Predictions of a model fitted to DFT for materials that may not exist (not calculations):

We ran ML-r2SCAN meta-GGA on RhSc₂Ge₃ (space group Cm) and found that its predicted band gap including spin-orbit coupling is 0.00 eV.

We ran ML-r2SCAN shifted to the HSE06 gap on Ga₄CrGe₄S₁₁ (space group Pna2₁) and found that its predicted optical absorption onset relative to E_g is 0.137 eV.

When InSiTe3 (space group C2/m) is calculated with ML-r2SCAN+rVV10, the predicted lowest direct bandgap is 0.95 eV.

When Sc₂GeO₅ (space group Pnnm) is calculated with ML-r2SCAN meta-GGA, the sum of IR intensities is 7267 km/mol.

When CoZnAsO₄ (space group I-4) is calculated with ML-r2SCAN+U, the energy offset ΔE to the next same-spin valence band is 0.305 eV.

We ran ML-r2SCAN+rVV10 on SnCs₂P₂S₆ (space group P-3m1) and found that its hole effective mass along c is 13.5 m₀.

We ran ML-r2SCAN meta-GGA on Zr2Co2Ga3 (space group C2/m) and found that its N(E_F) is 0.537 per eV per atom.

When Pt₂Pd₂Cu₂GaMn (space group F-43m) is calculated with ML-r2SCAN meta-GGA, the figure of merit ρ_0λ is 15.0 ×10⁻¹⁶ Ω m².